Machine-learning estimates, not calculations

With estimated HSE06, we obtain for the H interstitial paired with an interstitial H atom at nearest-neighbour distance in bixbyite In2O3 a binding energy (Fermi level at the conduction band's bottom) of -0.28 eV. With ML-estimated HSE06, we obtain for B replacing a C atom next to a Mn_i interstitial in diamond a binding energy (positive if they attract) (B_C(-1) + Mn_i(0) → B_C–Mn_i(-1)) of 0.52 eV. With ML-HSE06, we obtain for Ga on the W sublattice directly beside the Te-on-S substitution in bulk 2H-WS2 a binding energy (attraction positive) for Ga_W(-1) + Te_S(0) → Ga_W–Te_S(-1) of 0.24 eV. Calculations on the Al_B-Sn_B pair in cubic BN with surrogate HSE06 yield a Fermi-level-dependent binding energy at the valence band's top of -0.29 eV.